Surrogate-model predictions

When Fm-3m scandium nitride (100)/R-3m RbDyO₂ (0001) is calculated with ML-predicted r2SCAN+rVV10, the ideal work of separation (W_sep) is 0.3 J/m^2.

We ran ML-predicted r2SCAN+rVV10 on P4₂/mnm molybdenum dioxide (001)/I4/mmm indium (001) and found that its ideal work of separation (W_sep) is 1 J/m^2.

When P63/mmc Ru(10-10) on I4/mmm NbGa3(101) is calculated with ML-predicted r2SCAN+rVV10, the ideal work of separation (W_sep) is 4.3 J/m^2.

When P-62m TaN(11-20) on Pm-3m VRh3(110) is calculated with ML-predicted r2SCAN+rVV10, the ideal work of separation (W_sep) is 3.4 J/m^2.

We ran ML-predicted r2SCAN+rVV10 on Im-3m sodium (110)/P4mm barium titanate (110) (remark: this method failed a lab check: work of separation) and found that its ideal work of separation (W_sep) is 1 J/m^2.

We ran ML-predicted r2SCAN+rVV10 on Pm-3m HfRu (111)/P-3m1 titanium disulfide (0001) (remark: this method failed a lab check: work of separation) and found that its ideal work of separation (W_sep) is 2.6 J/m^2.

When P6₃/mmc molybdenum ditelluride (0001)/Fm-3m potassium selenide (111) is calculated with ML-predicted r2SCAN+rVV10, the ideal work of separation (W_sep) is 0.2 J/m^2.

When Pbcn dimolybdenum carbide (010)/I4/mcm pentatantalum trisilicide (110) is calculated with ML-predicted r2SCAN+rVV10, the ideal work of separation (W_sep) is 5.7 J/m^2.

When P6₃/mmc titanium silicon carbide (0001)/I-42m V₃S (101) is calculated with ML-predicted r2SCAN+rVV10, the ideal work of separation (W_sep) is 3.7 J/m^2.

We ran ML-predicted r2SCAN+rVV10 on I4₁/amd Zr₉S₂ (001)/Pm-3m barium zirconate (100) (remark: this method failed a lab check: work of separation) and found that its ideal work of separation (W_sep) is 2.1 J/m^2.

When Pm-3m TiRu (111)/Cmc2₁ molybdenum diphosphide (111) is calculated with ML-predicted r2SCAN+rVV10, the ideal work of separation (W_sep) is 4.2 J/m^2.

When Pm-3m NiAl(110) on Fm-3m NiO(100) is calculated with ML-predicted r2SCAN+rVV10 (remark: this method failed a lab check: work of separation), the ideal work of separation (W_sep) is 1.4 J/m^2.

We ran ML-predicted r2SCAN+rVV10 on F-43m zinc selenide (110)/Fdd2 Ba₃P₄ (010) and found that its ideal work of separation (W_sep) is 0.8 J/m^2.

We ran ML-predicted r2SCAN+rVV10 on Fd-3m ScNi₂ (111)/P-3m1 Ge₂As₂Te₅ (0001) (remark: this method failed a lab check: work of separation) and found that its ideal work of separation (W_sep) is 2.6 J/m^2.

We ran ML-predicted r2SCAN+rVV10 on the aluminum (111)/titanium dioxide (001) (brookite structure) interface (remark: this method failed a lab check: a work of adhesion's change between two substrates) and found that its separation work is 1.3 J/m^2.

We ran ML-predicted r2SCAN+rVV10 on P-3m1 dititanium oxide (01-11)/C2/m niobium diantimonide (001) and found that its ideal work of separation (W_sep) is 2.8 J/m^2.

We ran ML-predicted r2SCAN+rVV10 on P4₂/mnm molybdenum dioxide (001)/Pm-3m cesium lead fluoride (100) (remark: this method failed a lab check: work of separation) and found that its ideal work of separation (W_sep) is 1.3 J/m^2.

We ran ML-predicted r2SCAN+rVV10 on P6₃/mmc Ti₂GaC (0001)/Fm-3m copper (110) and found that its ideal work of separation (W_sep) is 4.1 J/m^2.

When I4/mmm molybdenum disilicide (001)/P6₃mc zinc oxide (10-10) is calculated with ML-predicted r2SCAN+rVV10 (remark: this method failed a lab check: work of separation), the ideal work of separation (W_sep) is 2.3 J/m^2.

When F-43m boron phosphide (110)/Pnnm ruthenium diantimonide (101) is calculated with ML-predicted r2SCAN+rVV10, the ideal work of separation (W_sep) is 1.5 J/m^2.

We ran ML-predicted r2SCAN+rVV10 on R-3m copper aluminum oxide (11-20)/R-3m RbLuO₂ (0001) and found that its ideal work of separation (W_sep) is 0.4 J/m^2.

When C2/m niobium ditelluride (10-1)/Pm-3n niobium-tin (100) is calculated with ML-predicted r2SCAN+rVV10, the ideal work of separation (W_sep) is 1.8 J/m^2.

We ran ML-predicted r2SCAN+rVV10 on C2/m Ga₄GeO₈ (001)/I4/mmm Ba₂ZrO₄ (110) and found that its ideal work of separation (W_sep) is 1.4 J/m^2.

When P-3m1 Ni₂In₃ (01-11)/Fm-3m calcium sulfide (100) is calculated with ML-predicted r2SCAN+rVV10 (remark: this method failed a lab check: work of separation), the ideal work of separation (W_sep) is 0.6 J/m^2.

When the iridium (001)/cobalt disilicide (110) (fluorite structure) interface is calculated with ML-predicted r2SCAN+rVV10 (remark: this method has passed no lab check, and failed one on pairs that react), the separation work is 5.1 J/m^2.

When Fm-3m ThGe (100)/P4₂/mnm iridium oxide (100) is calculated with ML-predicted r2SCAN+rVV10, the ideal work of separation (W_sep) is 3.6 J/m^2.

When C2/m Hf₂Te (001)/P6/mmm YCu₅ (10-10) is calculated with ML-predicted r2SCAN+rVV10, the ideal work of separation (W_sep) is 1.6 J/m^2.

We ran ML-predicted r2SCAN+rVV10 on P-6m2 molybdenum monocarbide (10-10)/I4/mcm pentamolybdenum trisilicide (110) and found that its ideal work of separation (W_sep) is 4.8 J/m^2.

We ran ML-predicted r2SCAN+rVV10 on R-3m Ti₈C₅ (0001)/P4₂/nmc hafnium oxide (101) (remark: this method failed a lab check: work of separation) and found that its ideal work of separation (W_sep) is 3.5 J/m^2.

We ran ML-predicted r2SCAN+rVV10 on P2₁3 iron monosilicide (100)/P6₃/mmc molybdenum ditelluride (0001) and found that its ideal work of separation (W_sep) is 1.1 J/m^2.

We ran ML-predicted r2SCAN+rVV10 on I4/mmm TiH2(101) on R-3m CuRhO2(10-14) (remark: this method failed a lab check: work of separation) and found that its ideal work of separation (W_sep) is 2.9 J/m^2.

When P63/mmc La(0001) on P63/mmc Co(10-11) is calculated with ML-predicted r2SCAN+rVV10, the ideal work of separation (W_sep) is 3.4 J/m^2.